# Output of a DFT surrogate for known or invented materials (not first-principles results)

AuAl6Zn2 (P1); ML-r2SCAN meta-GGA; interband ε_2 averaged over 800–2500 nm 73
Au2Pt8As (P-6m2); ML-r2SCAN meta-GGA; interband ε_2 averaged over 800–2500 nm 65
CaRhZr2 (R3m); ML-r2SCAN meta-GGA; interband ε_2 averaged over 800–2500 nm 33
ScHf3Pt12 (P4/mmm); ML-r2SCAN meta-GGA; interband ε_2 averaged over 800–2500 nm 12
Si2NiMg7 (P4mm); ML-r2SCAN meta-GGA; interband ε_2 averaged over 800–2500 nm 22
AgCuAs2Se4 (Fmm2); ML-r²SCAN+rVV10; interband ε_2 averaged over 800–2500 nm 21
Zn2In5Bi (Pbam); ML-r2SCAN meta-GGA; interband ε_2 averaged over 800–2500 nm 93
Y3IrS (Cmcm); ML-r2SCAN meta-GGA; interband ε_2 averaged over 800–2500 nm 26